According to ML-r²SCAN, YBaZn (P4/nmm) has a formation energy of -0.15 eV per atom.
At the ML-r2SCAN with hybrid band edges level, a GaN channel with an a-Si0.9Sr0.1O1.16N0.5 dielectric (remark: a learned potential made the glass; this method failed a lab check) shows an electron barrier of 3.09 eV.
At the ML-r2SCAN+rVV10 with HSE06 band edges level, a HoHg(100) contact to Ba2ZrO4(001), coincidence cell 2 (remark: this method failed a lab check; 4f levels left out) shows an electron barrier of 0.04 eV.
At the ML-HSE06 level, Cu4MoO5 (P21) shows an electronic permittivity of 5.69.
At the ML-r2SCAN+rVV10 level, a (111) slab of Pm4O (Pm-3m) shows a surface energy of 1.10 J/m².
According to ML-r2SCAN+rVV10 with HSE06 band edges, an arsenic antisite on the rubidium site in RbRaAs (P63/mmc) (in the growth limit that most favours this defect) (remark: further charges may be stable) has a formation energy with Fermi level in mid gap of 1.36 eV.
At the ML-r2SCAN with HSE06 band edges level, the ZrSi2/ZnO(0001) interface (remark: this method failed a lab check) shows an electron barrier of -0.80 eV.
According to ML-r2SCAN+rVV10, a neutral yttrium vacancy in Y4ZrN5 (I4/m) (yttrium-rich environment) has a formation energy of 4.64 eV.
According to ML-r²SCAN, CaScAlSiSe6 (P21/c) has a predicted band gap of 2.15 eV.
At the ML-r2SCAN+rVV10 with HSE06 band edges level, P-6m2 LiPd(10-11) on F-43m GaN(110) (remark: this method failed a lab check) shows an electron barrier of 1.05 eV.
According to ML-r2SCAN+rVV10 with HSE06 band edges, the interface between Al(001) and Li2CO3(001) has an electron barrier of 3.29 eV.
According to ML-PBEsol+U, on the structure from r2SCAN+U, MnFe2F8 (Cmmm) has an electronic permittivity of 2.94.